Estimates, from a fitted model

# ML-estimated fundamental gap [electron volts]; ML-estimated electronic permittivity; ML-estimated coefficient of thermal expansion [10⁻⁶/K]
Co7P4H2Se2O22: 3.5, 3.17, 11.0
CsSbTe3: 0.8, 10.2, 27.9
Pd2TmS1.9Se0.1I3: 1.2, 7.1, 18.1
Al0.6Ga0.4Sb: 1.3, 11.5, 5.2
CuSbPtS2: 0.71, 15.9, 9.0
Cd0.74Zn0.26S: 2.6, 5.1, 5.0
Cs4(NaTe5)3: 0.9, 8.7, 31.2
Ba6Ca0.4Gd2O17Ti3.6: 4.2, 4.14, 9.9
Al0.49Ga0.51P: 2.4, 8.2, 4.4
InCuSe1.67S0.33: 1.0, 8.0, 9.0
PRh0.06H2.84: 4.1, 3.55, 25.7
Cr0.85S0.15OCl: 2.1, 4.04, 15.0
In2Se1.78S1.22: 1.9, 6.3, 10.8
Ga5Si(SbS3)4: 2.2, 6.9, 12.0
Sr2Ni0.39Zn0.61SO6: 4.5, 3.11, 13.4
SnBrF: 3.5, 4.57, 28.0